Compound & Method & Remark & eWF [eV] \\
\hline
IrAl on amorphous ZrO2 & ML-DFT (r2SCAN) & a learned potential made the glass; this method failed a lab check & 4.09 \\
La$_{3}$W on top of amorphous Al$_{2}$O$_{3}$ & ML-DFT (r2SCAN) & a learned potential made the glass; this method failed a lab check & 3.38 \\
BeSr on top of amorphous ZrO$_{2}$, with 7 interfacial O atoms per nm² & ML-DFT (r2SCAN) & a learned potential made the glass; this method failed a lab check & 3.50 \\
crystalline W3Ir on amorphous HfSiO4 & ML-DFT (r2SCAN) & a learned potential made the glass; this method failed a lab check & 4.60 \\
largely disordered Zr3Tc on amorphous Al2O3 with 2 O/nm² between them & ML-DFT (r2SCAN) & a learned potential made the glass; this method failed a lab check & 3.56 \\
crystalline HfTiC$_{2}$ on top of amorphous Al$_{2}$O$_{3}$, with 4.5 interfacial O atoms per nm² & ML-DFT (r2SCAN) & a learned potential made the glass; this method failed a lab check & 3.65 \\
Ta$_{3}$Cr on top of amorphous HfO$_{2}$, with 2 interfacial O atoms per nm² & ML-DFT (r2SCAN) & a learned potential made the glass; this method failed a lab check & 3.85 \\
largely disordered Zn$_{3}$W on top of amorphous HfO$_{2}$ & ML-DFT (r2SCAN) & a learned potential made the glass; this method failed a lab check & 3.91 \\
Ti$_{3}$Cd on top of amorphous Al$_{2}$O$_{3}$, with 4.5 interfacial O atoms per nm² & ML-DFT (r2SCAN) & a learned potential made the glass; this method failed a lab check & 3.77 \\
Ru$_{3}$Cr on top of amorphous Al$_{2}$O$_{3}$ & ML-DFT (r2SCAN) & a learned potential made the glass; this method failed a lab check & 4.42 \\
CoY on top of amorphous HfSiO$_{4}$ & ML-DFT (r2SCAN) & a learned potential made the glass; this method failed a lab check & 3.68 \\
crystalline AlTc on top of amorphous HfSiO$_{4}$ & ML-DFT (r2SCAN) & a learned potential made the glass; this method failed a lab check & 4.37 \\
crystalline HfCu on amorphous Al2O3 with 7 O/nm² between them & ML-DFT (r2SCAN) & a learned potential made the glass; this method failed a lab check & 3.79 \\
Nb$_{3}$Ta on top of amorphous ZrO$_{2}$ & ML-DFT (r2SCAN) & a learned potential made the glass; this method failed a lab check & 3.92 \\
AlFe on amorphous HfO2 with 7 O/nm² between them & ML-DFT (r2SCAN) & a learned potential made the glass; this method failed a lab check & 3.82 \\
BaMn on top of amorphous Al$_{2}$O$_{3}$ & ML-DFT (r2SCAN) & a learned potential made the glass; this method failed a lab check & 3.28 \\